Machine-learning estimates, not calculations

TiO2 [P42/mnm], Cr_i [+1], rutile
functional: ML-predicted HSE06
migration energy: 1.04 eV

4H-SiC, -1 state of N_Si bound to a nearest-neighbour Si vacancy
functional: ML-predicted r2SCAN
hopping barrier for long-range diffusion: 5.15 eV

ZnSe, Fe on Zn moving with a neighbouring V_Zn, q = 0, zinc-blende
functional: surrogate r2SCAN
migration barrier: 1.44 eV

SnO [P4/nmm], S migration by the vacancy mechanism, tetragonal, on O's site, paired with a vacancy of O, charge 0
functional: ML-HSE06
activation energy for migration: 2.2 eV